Estimates, from a fitted model

For each compound: ML-estimated fundamental gap [electronvolts]; ML-estimated bulk modulus B [GPa]; ML-estimated highest optical mode frequency [cm⁻¹]; ML-estimated static dielectric constant ε(0)
CeNaSe3 = 1.58 35.2 240 14
PbTiSe2O8 = 3.34 48.0 940 37
Ba0.3Sr1.7LuNbO6 = 3.89 145 820 30
Ga2Cu2SnO6 = 2.00 148 740 10
Tl0.75K1.25Be2PbF8 = 5.34 35.8 720 14
Cu2.77Hg0.23SbS4 = 0.94 67 340 14
Cs3Bi0.6Sb1.4Br9 = 2.41 13.6 210 13
Li2ZrTe0.9W0.1O6 = 3.77 128 840 23
Cu3Ba2O5 = 1.19 86 560 13
CuAlBO4 = 3.40 176 1100 7.4
TaAgZnTe4 = 1.00 23.9 210 12
Sr0.8Zn0.2Se = 2.94 48.1 200 11
CsCu1.2Co0.8Br3 = 2.70 15.9 240 6.6
SnTlBO4 = 3.38 65 1300 14
ZnRb2H4 = 4.96 13.8 1500 7.0
Cu3Rb4Se14 = 1.31 17.7 270 11
Pb0.4Ca0.18Ba0.12Sr0.3MoO4 = 3.50 70 900 14
MnSe1.98O0.02 = 1.54 54 280 15
Ho2ZrO5 = 5.04 151 740 15
Ge0.92Sn0.08P = 0.99 42.3 380 16
TiNa3ClO4 = 4.37 41.8 890 7.2
WLaGaO6 = 3.82 136 850 24
Cu2ZnSn0.02Ge0.98S4 = 2.10 83 390 10
CuP2H7Br0.25C2O6N0.75 = 3.25 24.8 3200 4.9
IPt4C10O = 1.61 57 2000 7.2
Ca2TiO3Cl2 = 3.61 54 800 12
SnGe1.5Fe1.5Te4 = 0.46 36.9 220 40
LiBS4Br0.12Cl3.88O12 = 6.32 13.7 1500 4.4
AgCdTbAs2 = 0.60 65 210 23
POsS0.94Se0.06 = 1.36 190 550 20
BaZnSeO = 3.33 58 570 13
Tl2FeSn0.8Ge0.2Se4 = 1.05 26.2 270 25